Estimated by a model fitted to DFT

Compound  Theory  Remark  W_sep [J/m^2]
P4/mmm TiAl(110) on P4/mbm Hf3Ge2(110)  surrogate r2SCAN+rVV10  -  3.2
Cu(001)/rhombohedral trifluoride-structured AlF3(10−10) stack  surrogate r2SCAN+rVV10  this method failed a lab check: a work of adhesion's change between two substrates  0.3
P63/mmc Zr3Al3C5(0001) on P63/mmc Hf(10-10)  surrogate r2SCAN+rVV10  -  3.1
ZrSi(001) on Hf3AlN(001)  surrogate r2SCAN+rVV10  -  2.9
Bi(0001) on rhombohedral Ga2O3(10-11)  surrogate r2SCAN+rVV10  this method failed a lab check: work of separation  0.6
Mo3Ge(111) on Ba2NF(0001)  surrogate r2SCAN+rVV10  this method failed a lab check: work of separation  1.4
Fm-3m Ag(110) on Pbca PdSe2(001)  surrogate r2SCAN+rVV10  this method failed a lab check: work of separation  1.1
SrH2(011) on SiB3(010)  surrogate r2SCAN+rVV10  -  1.7
LaRu2(111) on Li2PdO2(001)  surrogate r2SCAN+rVV10  this method failed a lab check: work of separation  1.5
TaC(100) on cubic C(111)  surrogate r2SCAN+rVV10  this method failed a lab check: work of separation  3.9
NdPt2(111) on BaSiO3(001)  surrogate r2SCAN+rVV10  this method failed a lab check: work of separation  1.3
BaMoO3(100) on NbC(100)  surrogate r2SCAN+rVV10  -  1.6
MnAl(001) on PdSi(011)  surrogate r2SCAN+rVV10  -  3
RuAl2(001) on AgScSe2(10-12)  surrogate r2SCAN+rVV10  -  1.4
BiTaO4(110) on BiNbO4(110)  surrogate r2SCAN+rVV10  -  1.8
V2AlC(0001) on Mo(111)  surrogate r2SCAN+rVV10  -  4.6